1. Ti3W [Fm-3m, #225]: ML-DFT-r2SCAN vibrational free energy at 1000 K -426 meV per atom